At the ML-r2SCAN meta-GGA level, Y and Ta on each other's sites in tetragonal Y4TaRh5 [P4/mmm, tetragonal] (charge: 0) shows an antisite pair formation energy (nearby sites) of 0.29 eV.
According to ML-r2SCAN meta-GGA, Pt and Ti on each other's sites in TiPtGe [P-62m] (charge: 0) has an antisite pair formation energy (nearby sites) of 1.96 eV.
According to ML-r2SCAN+rVV10, Al and Ga on each other's sites in cubic Ga7AlSb8 [F-43m, cubic] (charge: 0) has an antisite pair formation energy (nearby sites) of -0.04 eV.
According to ML-r2SCAN meta-GGA, Mn and V on each other's sites in cubic V4Mn2N [Fd-3m, cubic] (charge: 0) has an antisite pair formation energy (nearby sites) of 0.70 eV.
At the ML-r2SCAN+rVV10 level, Ga and In on each other's sites in cubic In7GaP8 [F-43m, cubic] (charge: 0) shows an antisite pair formation energy (nearby sites) of -0.21 eV.
According to ML-r2SCAN meta-GGA, Au and In on each other's sites in hexagonal LaAuIn [P-62m, hexagonal] (charge: 0) has an antisite pair formation energy (nearby sites) of 0.81 eV.
According to ML-r2SCAN meta-GGA, Ag and La on each other's sites in tetragonal AgLaSe2 [P-4m2, tetragonal] (charge: 0) has an antisite pair formation energy (nearby sites) of 1.54 eV.
At the ML-r2SCAN meta-GGA level, Zr and Sc on each other's sites in monoclinic Sc7Zr5 [Cm, monoclinic] (charge: 0) shows an antisite pair formation energy (nearby sites) of 0.05 eV.
According to ML-r2SCAN meta-GGA, Sn and Ti on each other's sites in cubic Ir2TiSn [Fm-3m, cubic] (charge: 0) has an antisite pair formation energy (nearby sites) of 0.61 eV.
According to ML-r2SCAN meta-GGA, O and La on each other's sites in rhombohedral LaCu3O6 [R3m, rhombohedral] (charge: 0) has an antisite pair formation energy (nearby sites) of 7.33 eV.
According to ML-r2SCAN+rVV10, Cl and I on each other's sites in tetragonal Rb3Ca2I2Cl5 [I4/mmm, tetragonal] (charge: 0) has an antisite pair formation energy (nearby sites) of 0.13 eV.
According to ML-r2SCAN+U, Fe and Mg on each other's sites in MgFeSn2O6 [P1] (charge: 0) has an antisite pair formation energy (nearby sites) of -0.06 eV.
At the ML-r2SCAN meta-GGA level, Ga and Mn on each other's sites in MgMn4Ga3Si4 [Pm] (charge: 0) shows an antisite pair formation energy (nearby sites) of 1.16 eV.
At the ML-r2SCAN meta-GGA level, Rh and Mn on each other's sites in MnNiAgRh7 [P3m1] (charge: 0) shows an antisite pair formation energy (nearby sites) of -0.32 eV.
According to ML-r2SCAN meta-GGA, Y and W on each other's sites in Y2WO6 [P42/mnm] (charge: 0) has an antisite pair formation energy (nearby sites) of 2.26 eV.
According to ML-r2SCAN meta-GGA, Li and Nb on each other's sites in rhombohedral LiNbO3 [R3c, rhombohedral] (charge: 0) has an antisite pair formation energy (nearby sites) of 1.82 eV.
According to ML-r2SCAN+U, Cu and Si on each other's sites in cubic Cu2SiO4 [Fd-3m, cubic] (charge: 0) has an antisite pair formation energy (nearby sites) of 3.18 eV.
According to ML-r2SCAN+U, Fe and Pt on each other's sites in rhombohedral FePtO2 [R-3m, rhombohedral] (charge: 0) has an antisite pair formation energy (nearby sites) of 2.32 eV.
According to ML-r2SCAN meta-GGA, Pd and Y on each other's sites in monoclinic BaY12Pd3S18O11 [C2/m, monoclinic] (charge: 0) has an antisite pair formation energy (nearby sites) of 2.95 eV.
At the ML-r2SCAN+rVV10 level, S and P on each other's sites in triclinic YP3S12 [P-1, triclinic] (charge: 0) shows an antisite pair formation energy (nearby sites) of 2.88 eV.
At the ML-r2SCAN+rVV10 level, S and Ca on each other's sites in orthorhombic CaS [Pnma, orthorhombic] (charge: 0) shows an antisite pair formation energy (nearby sites) of 8.33 eV.
At the ML-r2SCAN meta-GGA level, Ca and Ti on each other's sites in cubic CaTiO3 [Pm-3m, cubic] (charge: 0) shows an antisite pair formation energy (nearby sites) of 4.35 eV.
At the ML-r2SCAN meta-GGA level, Ba and In on each other's sites in tetragonal BaRa2In2O6 [I4/mmm, tetragonal] (charge: 0) shows an antisite pair formation energy (nearby sites) of 2.39 eV.
According to ML-r2SCAN meta-GGA, Bi and Y on each other's sites in monoclinic Y3BiO3 [C2/m, monoclinic] (charge: 0) has an antisite pair formation energy (nearby sites) of 6.11 eV.